interface between Cu(111) and CaZrO3(001) (orthorhombic perovskite type); ML-r2SCAN+rVV10 with HSE06 band edges; n-type barrier height 1.91 eV
C16H10BrClO3 (P2); ML-r2SCAN+rVV10; average electron effective mass 7.3 m0
GdNbCe2O6 (R3); ML-r2SCAN+U; formation enthalpy -3.43 eV atom⁻¹
interface between Ir(001) and TaN-terminated Ta2N(−12−11) (ε-Fe2N type); ML-r2SCAN+rVV10 (remark: this method failed a lab check); interfacial cleavage energy 5.68 J m-2
PbFe3(PO4)(CrO4)(OH)6 (R3m); ML-r2SCAN+U and HSE06; ion-clamped dielectric constant 3.95
MgMn3CuTc8Hg3O24 (P21/c); ML-r2SCAN+U; estimated VBM–CBM gap 0.46 eV
CuZn2InSe4 (I-42m), F on Se's site, in the growth that favours it most; ML-r2SCAN with HSE06 band edges (remark: further charges may be stable); energy of defect formation with the Fermi level at the gap centre 1.33 eV
glassy (SiO2)0.795(Ta2O5)0.127(Sc2O3)0.078; an ML model of a learned potential; density 3.40 g/cm³